Predictions of a model fitted to DFT for real and hypothetical materials:

- C3H8N2S2 (P21/c, monoclinic): ML-r2SCAN widest phononic band gap 1335 1/cm
- Sr2HgP2 (P4/mbm): ML-r²SCAN+rVV10 Im(ε) at 633 nm 6.1
- SrSc2Zn2 (I4/mmm, tetragonal): ML-r2SCAN transverse speed of sound 2.53 km s⁻¹
- Ba9Ga4As8Ru8 (C2/m, monoclinic): ML-r2SCAN CIELAB lightness 70.2
- As2S2Se (R-3m, rhombohedral): ML-r²SCAN and r²SCAN+rVV10 largest ω_LO among the polar modes 316 1/cm
- CuGa3As2Te2 (P-4m2, tetragonal), 300 K: ML-r2SCAN κ_L at 100 nm grain size 6.4 W m⁻¹ K⁻¹
- RaAl2F11 (I4/mcm), (110) surface, from the bulk band edges: ML-HSE06 electron affinity χ 7.30 eV
- La2Pd5Al3 (P-31m, trigonal): ML-r2SCAN cohesive energy with SOC 4.75 eV/atom